## orthorhombic strontium aluminum selenide (SrAl2Se4) (space group Cccm)
ML-r2SCAN and r2SCAN+rVV10 results
electronic permittivity: 4.93

## triclinic Cd2Gd3Lu4Se14Tl3 (space group P-1)
ML-hybrid DFT (HSE06) results
electronic permittivity: 7.02